- Sr<sub>4</sub>BaO<sub>5</sub> (I4/m, No. 87), Ba_Sr + Sr_Ba antisite pair, charge: 0: ML-DFT-r2SCAN swap energy ΔE<sub>swap</sub> for two nearby atoms 0.03 eV
- LaPdAl<sub>3</sub> (I4mm, No. 107), Al_Pd + Pd_Al antisite pair, charge: 0: ML-DFT-r2SCAN swap energy ΔE<sub>swap</sub> for two nearby atoms 0.19 eV
- RbNaY<sub>2</sub>O<sub>4</sub> (P-6m2, No. 187), Na_Y + Y_Na antisite pair, charge: 0: ML-DFT-r2SCAN swap energy ΔE<sub>swap</sub> for two nearby atoms 1.09 eV
- Ni<sub>2</sub>TiO<sub>4</sub> (Fd-3m, No. 227), Ni_Ti + Ti_Ni antisite pair, charge: 0: ML-r2SCAN+U swap energy ΔE<sub>swap</sub> for two nearby atoms 2.16 eV
- ThP<sub>4</sub>O<sub>12</sub> (P-1, No. 2), P_Th + Th_P antisite pair, charge: 0: ML-DFT-r2SCAN swap energy ΔE<sub>swap</sub> for two nearby atoms 5.50 eV
- Mn<sub>2</sub>Si<sub>2</sub>SnGe<sub>3</sub>Ru<sub>2</sub> (Cm, No. 8), Ge_Si + Si_Ge antisite pair, charge: 0: ML-DFT-r2SCAN swap energy ΔE<sub>swap</sub> for two nearby atoms -0.08 eV
- Sc<sub>2</sub>TiNi<sub>5</sub>Al<sub>2</sub> (P4/mbm, No. 127), Sc_Ti + Ti_Sc antisite pair, charge: 0: ML-DFT-r2SCAN swap energy ΔE<sub>swap</sub> for two nearby atoms 0.17 eV
- Mn<sub>2</sub>Al<sub>2</sub>O<sub>7</sub> (Fd-3m, No. 227), Mn_Al + Al_Mn antisite pair, charge: 0: ML-r2SCAN+U swap energy ΔE<sub>swap</sub> for two nearby atoms 1.71 eV
- Zr<sub>2</sub>ScAlSi<sub>2</sub>Ni<sub>5</sub> (P-3m1, No. 164), Si_Ni + Ni_Si antisite pair, charge: 0: ML-DFT-r2SCAN swap energy ΔE<sub>swap</sub> for two nearby atoms 1.21 eV
- LaFeGe<sub>3</sub> (I4mm, No. 107), Fe_Ge + Ge_Fe antisite pair, charge: 0: ML-DFT-r2SCAN swap energy ΔE<sub>swap</sub> for two nearby atoms 1.56 eV
- KCu<sub>9</sub> (P-3, No. 147), K_Cu + Cu_K antisite pair, charge: 0: ML-DFT-r2SCAN swap energy ΔE<sub>swap</sub> for two nearby atoms 2.38 eV
- YV<sub>2</sub>La<sub>20</sub> (Fd-3m, No. 227), La_Y + Y_La antisite pair, charge: 0: ML-DFT-r2SCAN swap energy ΔE<sub>swap</sub> for two nearby atoms -0.08 eV
- Al<sub>2</sub>TlGa<sub>2</sub>Fe<sub>8</sub>Pb<sub>3</sub> (Pm-3m, No. 221), Pb_Tl + Tl_Pb antisite pair, charge: 0: ML-DFT-r2SCAN swap energy ΔE<sub>swap</sub> for two nearby atoms -0.08 eV
- Nb2VIn3O12 (Pmc21), In and Nb on each other's sites, charge: 0: ML-DFT-r2SCAN swap energy ΔE<sub>swap</sub> for two nearby atoms 0.53 eV
- VPd5Au6 (Cmmm), Au and V on each other's sites, charge: 0: ML-DFT-r2SCAN swap energy ΔE<sub>swap</sub> for two nearby atoms 0.02 eV
- NaCu<sub>3</sub>TiS<sub>4</sub> (P-43m, No. 215), Ti_Cu + Cu_Ti antisite pair, charge: 0: ML-DFT-r2SCAN swap energy ΔE<sub>swap</sub> for two nearby atoms 2.76 eV
- SrCo<sub>2</sub>Ge<sub>2</sub> (P-3m1, No. 164), Co_Ge + Ge_Co antisite pair, charge: 0: ML-DFT-r2SCAN swap energy ΔE<sub>swap</sub> for two nearby atoms 2.48 eV
- Cs<sub>4</sub>Th<sub>4</sub>Se<sub>8</sub>BrCl<sub>3</sub> (P1, No. 1), Cl_Se + Se_Cl antisite pair, charge: 0: ML-r2SCAN+rVV10 swap energy ΔE<sub>swap</sub> for two nearby atoms 0.19 eV
- Sr<sub>3</sub>Co<sub>2</sub>TeO<sub>9</sub> (C2/m, No. 12), Co_Sr + Sr_Co antisite pair, charge: 0: ML-r2SCAN+U swap energy ΔE<sub>swap</sub> for two nearby atoms 3.77 eV
- MgSnO3 (R3c), Sn and Mg on each other's sites, charge: 0: ML-DFT-r2SCAN swap energy ΔE<sub>swap</sub> for two nearby atoms 1.01 eV
- Cr5Mn (Cmmm), Cr and Mn on each other's sites, charge: 0: ML-DFT-r2SCAN swap energy ΔE<sub>swap</sub> for two nearby atoms 0.02 eV
- Tm<sub>5</sub>Pt<sub>4</sub> (Pnma, No. 62), Pt_Tm + Tm_Pt antisite pair, charge: 0: ML-DFT-r2SCAN swap energy ΔE<sub>swap</sub> for two nearby atoms 3.24 eV
- Ag<sub>2</sub>TcF<sub>6</sub> (P4<sub>2</sub>/mnm, No. 136), Tc_Ag + Ag_Tc antisite pair, charge: 0: ML-DFT-r2SCAN swap energy ΔE<sub>swap</sub> for two nearby atoms 3.79 eV
- As<sub>3</sub>O (Pm-3n, No. 223), As_O + O_As antisite pair, charge: 0: ML-DFT-r2SCAN swap energy ΔE<sub>swap</sub> for two nearby atoms 1.72 eV